Estimates, from a fitted model

Chapter 3 focuses on As1.64Sb0.36O3, with an ML-estimated highest zone-centre phonon frequency of 844 cm⁻¹.